Neural-network predictions for possibly hypothetical materials (not first-principles results):

Compound & Symmetry & System & Method & Remark & VBM depth below vacuum [eV] \\
\hline
Al4C2SeS & P21 & (100) surface & ML-r2SCAN meta-GGA & - & 5.46 \\
VO(PO₄) & Pnma & (1 1 1)-oriented surface & ML-r2SCAN meta-GGA & - & 8.04 \\
ZnN₄S₅ & I4̄m2 & (1 1 2)-oriented surface & ML-r2SCAN meta-GGA & - & 5.88 \\
BaAg(SO₄)₂ & P1̄ & (0 1 1̄)-oriented surface & ML-r2SCAN meta-GGA & - & 7.34 \\
C₅H₈N₂O₃ & P2₁ & (0 1 0)-oriented surface & ML-r2SCAN+rVV10 & - & 5.94 \\
Tl2SiF6 & R-3m & (0001) surface & ML-r2SCAN meta-GGA & - & 7.14 \\
CuC₂H₆SeBr & P2₁/c & (1 0 0)-oriented surface & ML-r2SCAN+rVV10 & - & 4.32 \\
Sr₂Hf₅O₁₂ & P1̄ & (1 1 2)-oriented surface & ML-r2SCAN+rVV10 & - & 6.30 \\
Sm6MoO12 & R-3 & (11-20) surface & ML-r2SCAN meta-GGA & 4f levels left out & 4.26 \\
La₇ThTa₇SiO₃₂ & P6̄m2 & (112̄1)-oriented surface & ML-r2SCAN+rVV10 & - & 6.24 \\
YGd₂N₃ & P3̄m1 & (0001)-oriented surface & ML-r2SCAN meta-GGA & - & 2.96 \\
Al₃Ge₂Sb₃ & R3m & (112̄0)-oriented surface & ML-r2SCAN+rVV10 & - & 4.87 \\
Ag₃Zn₂Ca₂Al₃S₁₀ & I4̄2d & (1 1 0)-oriented surface & ML-r2SCAN meta-GGA & - & 5.83 \\
Nd2CdTiO6 & P21/c & (111) surface & ML-r2SCAN+rVV10 & 4f levels left out & 6.20 \\
Sr₂AgIO₆ & I4/m & (1 1 2)-oriented surface & ML-r2SCAN meta-GGA & - & 5.68 \\
Pb₂CoWO₆ & C2/m & (1 0 1)-oriented surface & ML-r2SCAN meta-GGA & - & 4.94 \\
Ag₂Cd₃P₁₀ & R3m & (112̄0)-oriented surface & ML-r2SCAN+rVV10 & - & 5.10 \\
Li₂CuIn₃Ge₆N₁₂ & P2₁/m & (0 0 1)-oriented surface & ML-r2SCAN meta-GGA & - & 4.50 \\
SiSe₂ & P2₁/c & (1 0 0)-oriented surface & ML-r2SCAN+D4 & - & 6.18 \\
Cu2MgSiP4 & Pmn21 & (130) surface & ML-r2SCAN+rVV10 & - & 4.90 \\
KHf₂N₃ & P3̄m1 & (0001)-oriented surface & ML-r2SCAN meta-GGA & - & 1.21 \\
ZnS & Pbca & (111) surface & ML-r2SCAN meta-GGA & - & 6.34 \\
ZnSeO4 & F-43m & (110) surface & ML-r2SCAN meta-GGA & - & 8.39 \\
BaHgS₂ & I4/mcm & (1 1 1)-oriented surface & ML-r2SCAN meta-GGA & - & 5.08 \\